Ag2UO4 (space group I4/mmm) / ML-r²SCAN / shear elastic modulus: 20.4 GPa
Ba2AgSb (space group Fm-3m), C on Sb's site, in the growth that favours it most / ML-r2SCAN+rVV10 with HSE06 band edges (remark: further charges may be stable) / defect formation enthalpy with the Fermi energy at midgap: 4.09 eV
La₃Se₄/germanium(110) Schottky contact / ML-r2SCAN with HSE06 band edges (remark: this method failed a lab check) / electron injection barrier: 0.47 eV
Rb₃As (space group P6₃/mmc), (101̄0) surface / ML-r2SCAN+rVV10 / surface energy γ: 0.25 J/m2
tin dioxide (100)–gold(001) interface / ML-r2SCAN+rVV10 with HSE06 band edges / electron injection barrier: -0.38 eV
TmCrPd₄Se₂ (space group Pm), (101) surface / ML-r²SCAN / work function Φ: 4.49 eV
LiV(SbO₄)F (space group P1̄) / ML-r2SCAN+U+rVV10 / E_form: -2.26 eV atom⁻¹
Sr₂CrVO₆ (space group I4₁/amd) / ML-r²SCAN / E_form: -2.91 eV atom⁻¹
zirconium silicon sulfide/monolayer WSi₂N₄ / ML-r2SCAN+rVV10 with HSE06 band edges (remark: this method failed a lab check) / electron injection barrier: 1.91 eV
C₆H₁₂N₂O₇Te (space group P1̄) / ML-r2SCAN+rVV10 / shear elastic modulus: 10.2 GPa
palladium diantimonide/β-Ga₂O₃(100) Schottky contact / ML-r2SCAN with HSE06 band edges (remark: this method failed a lab check) / electron injection barrier: 0.91 eV
AgCd₃PS₆ (space group Cc), (111̄) surface / ML-r²SCAN / IP: 5.78 eV
titanium nitride (100) [Fm3̄m]/Nb₅Ge₃(110) [I4/mcm] / ML-r2SCAN+rVV10 (remark: this method failed a lab check) / work of separation: 2.52 J/m2
melt-quenched amorphous Ta₃₂Sb₂₁Se₄₇ (at.%) / ML-r²SCAN (remark: a learned potential made the glass) / static dielectric constant: 20.7
Ba₃CaBePd₁₀O₂₅ (space group Cmme) / ML-DFT-LDA (remark: without LO-TO splitting) / top zone-centre optical mode: 759 1/cm
CrTiO₃(OH) (space group I4/mmm) / ML-r2SCAN+U, with HSE06's ε∞ / static relative permittivity: 22.7
Sn₇TiO₁₆ (space group Immm), (211) surface / ML-r²SCAN / surface energy γ: 1.43 J/m2
Mg₂Er/aluminum nitride (0001) Schottky contact / ML-r2SCAN with HSE06 band edges (remark: this method failed a lab check; 4f levels left out) / electron injection barrier: 2.62 eV
SmAgUO₅ (space group P4/nmm), neutral Sm vacancy (V(Sm)), Sm-rich conditions / ML-r²SCAN / E_f: 12.73 eV
BaMgAsF (space group P4/nmm), Li substitutional on Mg (Li(Mg)) / ML-DD-RSH-CAM (remark: further charges may be stable) / charge-state transition level (0/−1) referenced to the VBM: 0.26 eV
lanthanum phosphide (100) [Fm3̄m] contacted by molybdenum(110) [Im3̄m] / ML-r2SCAN+rVV10 with HSE06 band edges (remark: this method failed a lab check) / electron injection barrier: -0.50 eV
Rb₉Ba₂Mo₇Br₃O₂₅ (space group C2/c) / ML-r²SCAN (remark: without LO-TO splitting) / top zone-centre optical mode: 953 1/cm
Rb4ThMo4O16 (space group C2/c), Ta on Th's site / ML-r2SCAN with HSE06 band edges (remark: further charges may be stable) / charge-state transition level (0/−1) referenced to the VBM: 4.76 eV
molybdenum disulfide (0001) [R3m] contacted by niobium-germanium(111) [Pm3̄n] / ML-r2SCAN+rVV10 with HSE06 band edges (remark: this method failed a lab check) / electron injection barrier: 0.60 eV
melt-quenched amorphous Ni₁₈Si₄₈B₈H₂₆ (at.%, 2.512 g/cm3) / ML-r2SCAN+rVV10 (remark: a learned potential made the glass) / energy of formation ΔEf: 0.12 eV atom⁻¹
Hf₃Ni₈Ag (space group R3m) / ML-r2SCAN, quasi-harmonic to first order / αV/3 at 300 K (r2SCAN): 9.9 ×10⁻⁶ K⁻¹
CoPN₂ (space group Pna2₁), migration of the N interstitial, path: the easiest / ML-r2SCAN on a learned potential's paths / migration barrier Em: 0.97 eV
interface of Si₁₋ₓGeₓ (x = 0.9375) with Si₁₋ₓGeₓ (x = 0.125), (001) orientation, at the in-plane lattice constant of Hg₀.₁₈₇₅Mg₀.₈₁₂₅S / ML-HSE06 with spin–orbit coupling (remark: this method failed a lab check) / valence-band edge of Si₀.₀₆₂₅Ge₀.₉₃₇₅ above that of Si₀.₈₇₅Ge₀.₁₂₅: 0.54 eV
monolayer BiOI on Cr(110) / ML-r2SCAN+rVV10 / unrelaxed separation energy per unit area: 0.99 J/m2
AuVO₃ (space group Pnna) / ML-r2SCAN+U / E_form: -1.59 eV atom⁻¹
BaSn₂Sb₂ (space group R3̄m), (0001) surface / ML-r²SCAN / surface energy γ: 0.22 J/m2
ZrSi3 on amorphous SiO2 / ML-r²SCAN (remark: a learned potential made the glass; this method failed a lab check) / metal gate effective work function: 4.18 eV